A fitted model's guesses for real and hypothetical materials:

amorphous Zn60La35Zr5 oxide by ML-r2SCAN+rVV10 (remark: a learned potential made the glass) -> Young's modulus 82 GPa
HfTiSb2 (P-3m1) by ML-r2SCAN -> ΔH<sub>f</sub> -0.61 eV atom⁻¹